Values estimated by a neural network:

ML-DFT-r2SCAN run on SrMgCu2Ge2 [P-3m1] finished: lightness (L*) = 65.6